Output of a DFT surrogate for real and hypothetical materials

Task: estimate the ML-HSE result for beta-NaFeO2-type GaLiSe2.
Answer: ε∞ 5.1

Task: estimate the ML-r2SCAN+rVV10 and HSE06 result for BaYAgSe3 [P21/m].
Answer: ε∞ 6.2

Task: estimate the ML-r2SCAN and r2SCAN+rVV10 result for the magnesium zinc mercury selenide Mg4ZnHg7Se12 [I23, No. 197].
Answer: ε∞ 7.5

Q: What does ML-HSE give for Nd3Si2Te8Br [C2/c, No. 15]?
A: The ε∞ is 8.

Task: estimate the ML-r²SCAN result for UEu2K4Ge4O16 [P-1, No. 2].
Answer: electronic contribution to the dielectric constant from r2SCAN 3.2

Task: estimate the ML-r2SCANh result for the potassium lithium niobium oxide K4LiNb5O15 [Pm, No. 6].
Answer: ε∞ 4.6

Q: What does ML-HSE give for FeSbS [P21/c]?
A: The ε∞ is 19.

Task: estimate the ML-r²SCAN result for W6H5O4N3 [P21/c, No. 14].
Answer: electronic contribution to the dielectric constant from r2SCAN 9

Task: estimate the ML-r2SCAN and HSE06 result for BaCaZrSnO6 [F-43m].
Answer: ε∞ 3.9

Task: estimate the ML-HSE result for the rubidium silver niobium sulfide Rb2AgNbS4 [Fddd, No. 70].
Answer: ε∞ 3.9

Task: estimate the ML-r2SCAN and r2SCAN+rVV10 result for the vanadium zinc indium sulfide V2Zn3In6S18 [Pnnm, No. 58].
Answer: ε∞ 7.5

Q: What does ML-HSE give for the cesium sodium cobalt oxide CsNa2CoO2 [P-1, No. 2]?
A: The ε∞ is 3.4.

Q: What does ML-HSE give for Sr2CaO5C [I4/m, No. 87]?
A: The ε∞ is 3.0.

Task: estimate the ML-HSE result for the copper niobium oxide Cu2Nb2O7 [C2/m, No. 12].
Answer: ε∞ 4.1

Task: estimate the ML-r²SCAN result for CsKGa2TaO9As [P212121, No. 19].
Answer: electronic contribution to the dielectric constant from r2SCAN 2.9

Task: estimate the ML-r2SCAN and r2SCAN+rVV10 result for Sr2Ag2PbS4 [P42/mnm].
Answer: ε∞ 7.0